{"compound": "Ba2YbAsO6", "space_group": "Fm-3m, no. 225", "method": "ML-r2SCAN and PBEsol+U", "static dielectric constant": 20.6}
{"compound": "MgZn2Cl6", "space_group": "P-31m, no. 162", "method": "ML-r2SCAN and r2SCAN+rVV10", "static dielectric constant": 7.4}
{"compound": "Y2NiTiO6", "space_group": "P21/c, no. 14", "method": "ML-r2SCAN+U and HSE06", "static dielectric constant": 22.6}
{"compound": "La3Dy2AlCu6O12", "space_group": "P-3m1, no. 164", "method": "ML-r²SCAN", "static dielectric constant": 12.6}
{"compound": "Na3Y3CuH5Se4O21", "space_group": "P-1, no. 2", "method": "ML-r²SCAN", "static dielectric constant": 9.0}
{"compound": "SrZnTaN3", "space_group": "Cc, no. 9", "method": "ML-HSE06", "static dielectric constant": 12.3}
{"compound": "NiP2O6", "space_group": "P-31m, no. 162", "method": "ML-r2SCAN+U and HSE06", "static dielectric constant": 8.7}
{"compound": "Ba4Nb3Ga5O18", "space_group": "Pnc2, no. 30", "method": "ML-r²SCAN", "static dielectric constant": 20.8}
{"compound": "C12H9ClN2O2Ru", "space_group": "P-1, no. 2", "method": "ML-r²SCAN", "static dielectric constant": 4.42}
{"compound": "ZnCrTeO6", "space_group": "P21212", "method": "ML-r2SCAN+D4", "static dielectric constant": 14.5}
{"compound": "Cs9ErSb3Se15", "space_group": "P21/c, no. 14", "method": "ML-r2SCAN and r2SCAN+rVV10", "static dielectric constant": 8.3}
{"compound": "Na3MoN3", "space_group": "Cc, no. 9", "method": "ML-r²SCAN", "static dielectric constant": 10.1}